Rough figures, taken from calculations and perturbed at random.

The approximate r2SCAN value of the metastable (1+/0) CTL above the VBM for the Sr_Zr-Ta_Zr complex in monoclinic zirconium oxide (P2₁/c, no. 14) (remark: the host may rearrange around Sr_Zr–Ta_Zr(+1)) is about -0.06 eV.
In this work, the metastable (0/1−) CTL above the VBM for a vacancy of Hf next to a vacancy of O in HfO2 (Pca21) (remark: the host may rearrange around v_Hf–v_O(0)) at the approximate HSE06 level is 1.67 eV.
With exchange and correlation described by approximate r2SCAN, the metastable (0/1−) CTL above the VBM for the S_O-Oᵢ complex in α-quartz silicon dioxide is 4.57 eV.
When the F_O-V_Hf complex in orthorhombic HfO₂ (hafnium dioxide) (Pca2₁, no. 29) (remark: F_O–v_Hf can rearrange into a lower defect) is treated with approximate r2SCAN, the metastable (2−/3−) CTL above the VBM is 0.4 eV.
Next is the F_O-Sb_Ge complex in tetragonal germanium oxide, where approximate HSE06 puts the metastable (2+/1+) CTL above the VBM at 3.3 eV.
For reference, the approximate r2SCAN metastable (1+/0) CTL above the VBM for F on O's site next to Mg on Zr's site in monoclinic ZrO2 (P21/c) (remark: the host may rearrange around F_O–Mg_Zr(+1)) is about 0.72 eV.
Going by approximate PBE0, the metastable (4+/3+) CTL above the VBM for C on O's site next to a vacancy of O in alpha-quartz SiO2 (P3221) (remark: the host may rearrange around C_O–v_O(+4); C_O–v_O(+4) may not be converged) should be 0.9 eV.
The approximate HSE06 metastable (1+/0) CTL above the VBM for the Ge_Al-Zr_Al complex in AlN (aluminum nitride) is about 4.06 eV.
Note on P on Si's site in HfSiO4 (I41/amd) (remark: some electrons of P_Si(-5) may be the host's own; P_Si(-5) may not be converged): metastable (4−/5−) CTL above the VBM with approximate r2SCAN is 5.8 eV.
